Machine-learning estimates, not calculations

## γ′-Cu3Al(100) on a body-centered tetragonal In(001) substrate
surrogate r2SCAN+rVV10 results
work of separation: 1.71 J/m²

## CsCl-type NdCd(111) on a hexagonal TaSi2(10-11) substrate
surrogate r2SCAN+rVV10 results
work of separation: 2.75 J/m²

## rhombohedral GeTe(11-20) on an orthorhombic Sr2SnS4(010) substrate
surrogate r2SCAN+rVV10 results
work of separation: 0.46 J/m²

## orthorhombic PdGe(011) on a cubic RuAl(110) substrate
surrogate r2SCAN+rVV10 results
work of separation: 2.79 J/m²

## cubic Nb3Pt(110) on a cubic ScPtSb(110) substrate
surrogate r2SCAN+rVV10 results
remark: this method failed a lab check: work of separation
work of separation: 2.97 J/m²

## Fdd2 PtF4(010) on I41/amd ScPO4(110)
surrogate r2SCAN+rVV10 results
work of separation: 0.92 J/m²

## P21/m NbSe3(001) on I4/m Ti4O5(101)
surrogate r2SCAN+rVV10 results
work of separation: 2.55 J/m²

## cubic BaNbO3(100) on a rhombohedral RbHoS2(0001) substrate
surrogate r2SCAN+rVV10 results
remark: this method failed a lab check: work of separation
work of separation: 0.49 J/m²